# ML estimates for materials that may not exist (not simulated directly)

Task: estimate the ML-r2SCAN meta-GGA result for amorphous Si37Mg33Sr30 oxide (remark: a learned potential made the glass).
Answer: formation energy -3.08 eV/atom

Q: What does ML-HSE06+SOC give for AlAs0.5Sb0.5/In0.1875Ga0.8125As0.1875Sb0.8125 on In0.625Al0.375As(001) (remark: this method failed a lab check)?
A: The hole barrier from the first layer into the second is -0.82 eV.

Task: estimate the ML-r2SCAN+D4 result for the (101) surface of La2Co2SnTe2 (space group Cmcm).
Answer: work function 3.57 eV

Q: What does ML-r2SCAN meta-GGA give for a-SiO2/(Ta,Pm)O_x/a-HfO2 (Ta:Pm = 75:25 in the interlayer) (remark: a learned potential made the glass; this method failed a lab check; the HfO2 is largely crystalline)?
A: The threshold shift is -0.214 V.